Surrogate-model predictions

With ML-estimated HSE06, we obtain for Al at a Hf site next to Be on the Hf site in monoclinic HfO2 a binding energy of the neutral pair of 1.5 eV. With ML-estimated HSE06, we obtain for the Ca_Ge-Li_i pair in germanium an energy lowering upon pairing, Ca_Ge(0) + Li_i(+1) → Ca_Ge–Li_i(+1) of 0.47 eV. Calculations on the nearest-neighbour configuration of an interstitial N atom and Be occupying one Ga site in wurtzite GaN in P63mc with ML-estimated HSE06 yield an association energy for Be_Ga(0) + N_i(+1) → Be_Ga–N_i(+1) of 2.21 eV. Calculations on the Cu_Hf-Ni_Si pair in hafnon (HfSiO4) with ML-estimated HSE06 yield a Fermi-level-dependent binding energy at the conduction band's bottom of -1.72 eV. Calculations on substitutional Se paired with the vanadium interstitial in diamond cubic Si with estimated HSE06 yield a binding energy (positive if they attract) (Se_Si(0) + vanadium_i(+1) → Se_Si–vanadium_i(+1)) of 1.23 eV. With surrogate r2SCAN, we obtain for interstitial As diffusion in GaP in F-43m (zinc-blende, charge 0) a hopping barrier for long-range diffusion of 0.56 eV. Calculations on the Ru_Si–V_Si complex carrying total charge 0 in 3C-SiC with ML-estimated r2SCAN yield a migration barrier of 4.87 eV. Calculations on the As_N-Si_Al pair in wurtzite AlN with estimated HSE06 (remark: shallow levels aren't counted) yield a transition level below conduction band (+3/+2) of 5.53 eV.